## Rb₂HgO₂(101) (I4/mmm) grown on potassium hexafluorosilicate (111) (Fm-3m)
ML-r2SCAN+rVV10 results
remark: this method failed a lab check
work of separation: 0.3 J/m²

## platinum(111) (Fm-3m) grown on magnesium(0001) (P6₃/mmc), coincidence cell 2
ML-r2SCAN+rVV10 results
remark: this method failed a lab check
work of separation: 3.9 J/m²

## cadmium cyanamide (01-12) (R-3m) grown on BiCuS₂(100) (Pnma)
ML-r2SCAN+rVV10 results
remark: this method failed a lab check
work of separation: 0.5 J/m²

## C2/m TaSb2(10-1) on F-43m GaAs(110)
ML-r2SCAN+rVV10 results
remark: this method failed a lab check
work of separation: 0.5 J/m²

## zinc telluride (110) (F-43m) grown on titanium aluminide (101) (P4/mmm), coincidence cell 2
ML-r2SCAN+rVV10 results
remark: this method failed a lab check
work of separation: 1.4 J/m²

## P42/mcm AgTaF6(001) on I41md NbP(001)
ML-r2SCAN+rVV10 results
remark: this method failed a lab check
work of separation: 2.0 J/m²

## P63/mmc LiO(10-12) on P4/nmm LaCuOS(101)
ML-r2SCAN+rVV10 results
remark: this method failed a lab check
work of separation: 1.3 J/m²

## rubidium calcium fluoride (100) (Pm-3m) grown on iron diarsenide (010) (Pnnm)
ML-r2SCAN+rVV10 results
remark: this method failed a lab check
work of separation: 0.3 J/m²

## KNdS₂(0001) (R-3m) grown on potassium antimonide (0001) (P6₃/mmc), coincidence cell 3
ML-r2SCAN+rVV10 results
remark: this method failed a lab check
work of separation: 0.8 J/m²

## Im-3m W(110) on P6/mmm YCu5(0001)
ML-r2SCAN+rVV10 results
remark: this method failed a lab check
work of separation: 4.2 J/m²

## zirconium oxysulfide (110) (P2₁3) grown on tin dioxide (101) (P4₂/mnm)
ML-r2SCAN+rVV10 results
remark: this method failed a lab check
work of separation: 1.5 J/m²

## barium oxide (100) (Fm-3m) grown on gallium nitride (100) (F-43m)
ML-r2SCAN+rVV10 results
remark: this method failed a lab check
work of separation: 2.2 J/m²

## ditungsten carbide (010) (Pbcn) grown on molybdenum trioxide (100) (Pnma)
ML-r2SCAN+rVV10 results
remark: this method failed a lab check
work of separation: 2.6 J/m²

## P21/c LaTaO4(100) on Fm-3m CdF2(111)
ML-r2SCAN+rVV10 results
remark: this method failed a lab check
work of separation: 1.0 J/m²

## indium antimonide (110) (F-43m) grown on CuBSe₂(101) (I-42d)
ML-r2SCAN+rVV10 results
remark: this method failed a lab check
work of separation: 0.7 J/m²

## lanthanum oxyorthosilicate (100) (P2₁/c) grown on magnesium telluride (11-20) (P6₃mc)
ML-r2SCAN+rVV10 results
remark: this method failed a lab check
work of separation: 0.9 J/m²

## vanadium dihydride (111) (Fm-3m) grown on KErTe₂(0001) (R-3m)
ML-r2SCAN+rVV10 results
remark: this method failed a lab check
work of separation: 0.3 J/m²

## titanium monosilicide (210) (Pnma) grown on Mo₅Ge₃(110) (I4/mcm), coincidence cell 3
ML-r2SCAN+rVV10 results
remark: this method failed a lab check
work of separation: 3.3 J/m²

## yttrium disilicide (11-20) (P6/mmm) grown on titanium disilicide (010) (Fddd)
ML-r2SCAN+rVV10 results
remark: this method failed a lab check
work of separation: 2.1 J/m²

## platinum(111) (Fm-3m) grown on rubidium sulfide (111) (Fm-3m)
ML-r2SCAN+rVV10 results
remark: this method failed a lab check
work of separation: 0.7 J/m²

## P42/nmc Nb4O5(100) on Cmcm Ca3VN3(100)
ML-r2SCAN+rVV10 results
remark: this method failed a lab check
work of separation: 2.2 J/m²

## distrontium germanide (001) (Pnma) grown on ScNiSb(110) (F-43m)
ML-r2SCAN+rVV10 results
remark: this method failed a lab check
work of separation: 1.4 J/m²

## ditantalum nitride (10-10) (P-31m) grown on yttrium antimonide (100) (Fm-3m)
ML-r2SCAN+rVV10 results
remark: this method failed a lab check
work of separation: 2.2 J/m²

## tungsten(111) (Im-3m) grown on potassium lanthanum sulfide (10-11) (R-3m)
ML-r2SCAN+rVV10 results
remark: this method failed a lab check
work of separation: 1.5 J/m²